Neural-network predictions for possibly hypothetical materials (not first-principles results).

Calculations on amorphous Si53W47 oxide with ML-r2SCAN+rVV10 (remark: a learned potential made the glass) yield a gravimetric density of 3.96 g cm⁻³.

Calculations on amorphous W55La45 oxide with ML-r2SCAN+rVV10 (remark: a learned potential made the glass) yield a gravimetric density of 6.29 g cm⁻³.

With ML-r2SCAN+rVV10, we obtain for amorphous Si–Ba–B–O (24.6 at.% Si, 5.8 at.% Ba, 5.8 at.% B and 63.8 at.% O) (remark: a learned potential made the glass) a gravimetric density of 2.86 g cm⁻³.

Calculations on amorphous Fe77B11Co12 with ML-r2SCAN (remark: a learned potential made the glass) yield a gravimetric density of 7.62 g cm⁻³.

With ML-r2SCAN+rVV10, we obtain for amorphous As25Si15Ta43Se17 (remark: a learned potential made the glass) a gravimetric density of 9.84 g cm⁻³.

Calculations on amorphous GeSiTeSe (atomic ratio Ge:Si:Te:Se = 20:51:17:12) with ML-r2SCAN+rVV10 (remark: a learned potential made the glass) yield a gravimetric density of 3.96 g cm⁻³.

With ML-r2SCAN, we obtain for amorphous Fe72B24Co4 (remark: a learned potential made the glass) a gravimetric density of 7.33 g cm⁻³.

With ML-r2SCAN, we obtain for FeCoSnGa glass (atomic ratio Fe:Co:Sn:Ga = 56:22:19:3) (remark: a learned potential made the glass) a gravimetric density of 8.09 g cm⁻³.

Calculations on amorphous Ti–Zr–O (29 at.% Ti, 4.3 at.% Zr and 66.7 at.% O) with ML-r2SCAN+rVV10 (remark: a learned potential made the glass) yield a gravimetric density of 4.17 g cm⁻³.

Calculations on amorphous Ge13In10S69Te8 with ML-r2SCAN+rVV10 (remark: a learned potential made the glass) yield a gravimetric density of 3.25 g cm⁻³.

With ML-r2SCAN+rVV10, we obtain for amorphous As28Ge7Sb6P59 (remark: a learned potential made the glass) a gravimetric density of 3.63 g cm⁻³.

With ML-r2SCAN+rVV10, we obtain for amorphous Ga–Zn–In–O (18.1 at.% Ga, 16 at.% Zn, 9.1 at.% In and 56.8 at.% O) (remark: a learned potential made the glass) a gravimetric density of 5.71 g cm⁻³.